Estimates from a network trained on simulations for materials that may not exist (not first-principles results)

| compound | symmetry | system | theory | remark | result |
|---|---|---|---|---|---|
| rhombohedral Al₄MgAs₄S | R3m | (112̄0) surface, from the bulk band edges | ML-DFT-r2SCAN | - | ionization potential (IP) 5.58 eV |
| interface of ZnSSe (Se fraction 0.0625) with HgMgSe (Hg fraction 0.375) on a (001) GaAs substrate | - | - | ML-HSE06 + spin-orbit coupling | this method failed a lab check | conduction band offset of the second layer with respect to the first layer -0.83 eV |
| Sc5ZrRu6 | Immm | (010) surface | ML-DFT-r2SCAN | - | E_vac − EF 4.11 eV |
| Ca9BeZn2Cd3As6Se6 | P212121 | - | ML-G0W0 with spin-orbit coupling | - | estimated Eg 1.89 eV |
| monoclinic MoZnSrF₇ | P2₁/c | (010) surface | ML-DFT-r2SCAN | - | ionization potential (IP) 5.55 eV |
| trigonal In₃La₂Sc | P3m1 | - | ML-DFT-r2SCAN | - | rigidity modulus 28.2 GPa |
| orthorhombic WTiN₂ | Pnma | (210) surface | ML-DFT-r2SCAN | - | E_vac − EF 3.89 eV |
| orthorhombic CoLiK₂F₆ | Immm | - | ML-r²SCAN+U | without LO-TO splitting | highest Γ-point phonon frequency 559 cm⁻¹ |
| Fm-3m CaS(100) on Fm-3m MgS(100) | - | - | ML-r²SCAN+rVV10 with HSE06 band edges | - | valence band offset of the film with respect to the substrate 0.10 eV |
| orthorhombic GaRbSiO₄ | Pna2₁ | - | ML-DFT-HSE06 | - | optical permittivity ε_opt 2.45 |
| hexagonal Al₄CuO₈H₃ | P6̄m2 | - | ML-DFT-r2SCAN | without LO-TO splitting | highest Γ-point phonon frequency 2148 cm⁻¹ |
| monoclinic VAg₃P₄W₄O₂₆ | C2 | - | ML-r²SCAN+rVV10 | - | CBM effective mass 8.5 m_e |
| CsRbN2O6 | Pnma | - | ML-DFT-r2SCAN | - | clamped-ion permittivity ε∞ computed with the r2SCAN functional 2.24 |
| CuGaS₂(110) with a NbBO₄(110) overlayer | - | - | ML-r²SCAN+rVV10 with HSE06 band edges | - | valence band offset of the film with respect to the substrate -2.98 eV |
| orthorhombic TaAgO₃ | Pbcm | - | ML-DFT-r2SCAN | - | B0 178 GPa |
| tetragonal Ga₂Ni₅Cr | I4/mmm | - | ML-DFT-r2SCAN | - | estimated Eg 0.00 eV |